According to ML-r²SCAN shifted to the HSE06 gap, Na4PbS4 (space group P-421c) has a refractive index at long wavelengths of 2.1.
At the ML-r2SCAN level, NaZn$_{2}$In$_{2}$Ir$_{3}$Rh (space group Pmc2$_{1}$) shows an interband ε2 (2 eV) of 18.